Surrogate-model predictions

When the C-vacancy pair ($\mathrm{C_{Ge}}$–$\mathrm{v_{O}}$) in α-quartz germanium dioxide (P3$_1$21, trigonal) is calculated with ML-estimated HSE06 (remark: shallow levels aren't counted), the E$_{CBM}$ - E(2+/0) is 2.07 eV.
When the Fe-Na pair ($\mathrm{Fe_{Ga}}$–$\mathrm{Na_{Ga}}$) in β-gallium oxide (C2/m, monoclinic) is calculated with ML-estimated HSE06 (remark: shallow levels aren't counted), the E$_{CBM}$ - E(2+/+) is 3.93 eV.
When Lu on Hf's site next to Na on Hf's site in HfO2 (Pca21) is calculated with estimated HSE06 (remark: shallow levels aren't counted), the E$_{CBM}$ - E(0/−) is 5.11 eV.
When the As-P pair ($\mathrm{As_{N}}$–$\mathrm{P_{Ga}}$) in gallium nitride is calculated with estimated HSE06 (remark: shallow levels aren't counted), the E$_{CBM}$ - E(2+/0) is 0.5 eV.